ML estimates for materials that may not exist (not simulated directly)

With ML-r2SCAN, we obtain for Nb3Mn3Ge2O in #189 a plasma frequency of 2.06 eV. Calculations on MnCrFeB3Au3 in #1 with ML-r2SCAN yield a resistivity at 300 K of 42.6 μΩ cm. With ML-r2SCAN, we obtain for the (10-2) barium metaniobate surface in #12 a surface energy of 0.63 J/m2. With ML-r2SCAN, we obtain for the (100) HoIn surface in #123 a work function of 3.84 eV. Calculations on amorphous Si58Ba26Ni16 oxide with ML-r2SCAN with HSE06's shift (remark: a learned potential made the glass; this method failed a lab check) yield a predicted Tauc gap of 5.24 eV. With ML-r2SCAN with HSE06 band edges, we obtain for a Ni/3C-SiC (100) stack (remark: this method failed a lab check) an electron barrier of 0.70 eV. With ML-DD-RSH-CAM, we obtain for Ga on N's site in LaGa7N8 in Cm (remark: further charges may be stable) a transition level above valence band (0/-1) of 2.36 eV. With ML-DD-RSH-CAM, we obtain for a substitutional F impurity at the Se site in TeSe5 in #5 (remark: further charges may be stable) a transition level above valence band (0/-1) of 0.90 eV.